ML-DFT-r2SCAN gives Ta6Co6C (tantalum cobalt carbide) in Fd-3m a mean linear thermal expansion at 300 K of 7.0 ppm/K. ML-r2SCAN, quasi-harmonic to first order predicts that the Tb-Pd-Cu compound TbPdCu4 in F-43m has a mean linear thermal expansion at 300 K by r2SCAN of 14.5 10⁻⁶/K.